Rough figures, taken from calculations and perturbed at random

{"compound": "diamond-cubic Ge", "space_group": "Fd-3m", "system": "Sn on Ge's site next to interstitial H", "method": "approximate HSE06", "(+1/-1) defect level above the top of the valence band [eV]": 0.72}
{"compound": "α-quartz GeO2", "system": "C_i diffusion, +4 charge state", "method": "approximate HSE06", "remark": "r2SCAN's barrier changed by +0.40 eV from the smaller supercell to the larger, so it may not be converged in the cell's size; In r2SCAN a form with the displaced host atom further from the guest, or the host further rearranged, lies up to 0.3 eV below the lowest compact form", "E_mig for 3D diffusion [eV]": 1.74}
{"compound": "C", "space_group": "Fd-3m, no. 227", "system": "pair made of a substitutional P impurity and a substitutional Mg impurity (P_C–Mg_C)", "method": "approximate HSE06", "(+1/0) defect level above the top of the valence band [eV]": 2.37}
{"compound": "wurtzite GaN", "space_group": "P63mc", "system": "O on N's site next to a vacancy of Ga", "method": "approximate HSE06", "E_bind (positive = bound) for O_N^{•} + V_Ga^{×} ⇌ (O_N–V_Ga)^{•} [eV]": 1.04}
{"compound": "HfZrO4", "space_group": "Pc, no. 7", "system": "pair made of a vacancy on the Hf sublattice and W incorporated on the Hf sublattice (V_Hf–W_Hf), an ordered alloy", "method": "approximate HSE06", "remark": "the host may rearrange around W_Hf–v_Hf(+1); W_Hf–v_Hf can rearrange into a lower defect; a level of W_Hf–v_Hf may be missing", "(+1/-2) defect level below the bottom of the conduction band [eV]": 3.33}
{"compound": "baddeleyite-type HfO2", "system": "pair made of Ta incorporated on the Hf sublattice and N incorporated on the O sublattice (Ta_Hf–N_O)", "method": "approximate HSE06", "remark": "N_O–Ta_Hf(+6) has rearranged away from the named sites; N_O–Ta_Hf(+6) may not be converged; the host may rearrange around N_O–Ta_Hf(+5)", "(+6/+5) defect level above the top of the valence band [eV]": 0.69}
{"compound": "zinc blende SiGe", "space_group": "F-43m, no. 216", "system": "pair made of a vacancy on the Si sublattice and B incorporated on the Si sublattice (V_Si–B_Si), an ordered alloy", "method": "approximate HSE06", "remark": "B_Si–v_Si can rearrange into a lower defect; B_Si(-1) can rearrange into a lower defect", "E_bind (positive = bound) for B_Si′ + V_Si^{•} ⇌ (B_Si–V_Si)^{×} [eV]": 0.35}
{"compound": "cubic BAs", "system": "pair made of Si incorporated on the B sublattice and Si incorporated on the As sublattice (Si_B–Si_As)", "method": "approximate HSE06", "E_bind (positive = bound) for neutral defects [eV]": 1.88}
{"compound": "hafnon (HfSiO4)", "system": "pair made of H in an interstitial position and Ti incorporated on the Hf sublattice (H_i–Ti_Hf)", "method": "approximate HSE06", "(+1/0) defect level above the top of the valence band [eV]": 3.31}
{"compound": "rhombohedral LaAlO3", "system": "pair made of H in an interstitial position and Mg incorporated on the Al sublattice (H_i–Mg_Al)", "method": "approximate HSE06", "E_bind (positive = bound) for Mg_Al^{•} + H_i^{•} ⇌ (Mg_Al–H_i)^{••} [eV]": -0.15}
{"compound": "2H-MoS2", "space_group": "P63/mmc, no. 194", "system": "pair made of Nb incorporated on the Mo sublattice and N incorporated on the S sublattice (Nb_Mo–N_S)", "method": "approximate HSE06", "E_bind (positive = bound) for N_S^{×} + Nb_Mo′ + h⁺ ⇌ (N_S–Nb_Mo)^{×} [eV]": 0.87}
{"compound": "monoclinic ZrO2", "space_group": "P21/c, no. 14", "system": "pair made of H in an interstitial position and Al incorporated on the Zr sublattice (H_i–Al_Zr)", "method": "approximate HSE06", "E_bind (positive = bound) for Al_Zr′ + H_i′ ⇌ (Al_Zr–H_i)′′ [eV]": 0.06}
{"compound": "hexagonal BN", "system": "vacancy-assisted diffusion of substitutional C on N sites, neutral", "method": "approximate HSE06", "E_mig for 3D diffusion [eV]": 6.57}
{"compound": "beta-Ga2O3", "space_group": "C2/m", "system": "Fe on Ga's site next to N on O's site", "method": "approximate HSE06", "E_bind (positive = bound) for Fe_Ga^{×} + N_O^{•} ⇌ (Fe_Ga–N_O)^{•} [eV]": -0.43}
{"compound": "zinc blende GaAs", "space_group": "F-43m, no. 216", "system": "pair made of Zn incorporated on the Ga sublattice and B incorporated on the Ga sublattice (Zn_Ga–B_Ga)", "method": "approximate HSE06", "E_bind (positive = bound) for neutral defects [eV]": 0.05}
{"compound": "cubic Sc2O3", "system": "pair made of a vacancy on the Sc sublattice and Al incorporated on the Sc sublattice (V_Sc–Al_Sc)", "method": "approximate HSE06", "remark": "the host may rearrange around Al_Sc–v_Sc(+1)", "(+1/0) defect level below the bottom of the conduction band [eV]": 4.6}
{"compound": "wurtzite AlN", "system": "pair made of Zn incorporated on the Al sublattice and Si incorporated on the Al sublattice (Zn_Al–Si_Al)", "method": "approximate HSE06", "E_bind (positive = bound) for neutral defects [eV]": 5.65}
{"compound": "ZrSiO4", "space_group": "I41/amd", "system": "F on O's site next to interstitial H", "method": "approximate HSE06", "E_bind (positive = bound) for neutral defects [eV]": 3.57}
{"compound": "InGaZnO4", "space_group": "P2/m", "system": "Al on Zn's site next to Ga on Zn's site, an ordered alloy", "method": "approximate HSE06", "E_bind (positive = bound) for neutral defects [eV]": -0.68}
{"compound": "fcc Cu", "system": "B_i diffusion", "method": "approximate r2SCAN", "E_mig for 3D diffusion [eV]": 0.84}
{"compound": "diamond cubic Si", "space_group": "Fd-3m, no. 227", "system": "pair made of a substitutional S impurity and a substitutional Bi impurity (S_Si–Bi_Si)", "method": "approximate HSE06", "E_bind (positive = bound) for Bi_Si^{•} + S_Si^{×} ⇌ (Bi_Si–S_Si)^{•} [eV]": 1.23}
{"compound": "garnet Y3Al5O12", "system": "Zr_i diffusion, +4 charge state", "method": "approximate r2SCAN", "remark": "In r2SCAN a form with the displaced host atom further from the guest, or the host further rearranged, lies up to 0.2 eV below the lowest compact form", "E_mig for 3D diffusion [eV]": 1.73}
{"compound": "α-Al2O3", "space_group": "R-3c", "system": "La on Al's site next to Y on Al's site", "method": "approximate HSE06", "(+2/+1) defect level above the top of the valence band [eV]": 0.12}
{"compound": "4H-SiC", "system": "pair made of vanadium incorporated on the Si sublattice and B incorporated on the Si sublattice", "method": "approximate HSE06", "E_bind (positive = bound) for B_Si′ + vanadium_Si^{•} ⇌ (B_Si–vanadium_Si)^{×} [eV]": -0.01}